Estimates, from a fitted model

# ML-estimated θ_D [K]; ML-estimated total thermal conductivity [W/(m K)]
V2RuC 563 37.4
Zr6Sn2S 274 6.6
YbNi4Ru 332 19.9
Ta5As3 303 5.01
Y2Li3Pb 258 1.72
Mg3Sn2Te6 184 0.97
CaInO3 (Cmcm) 466 4.33
Zr0.3Y0.7 (Im-3m) 239 7.9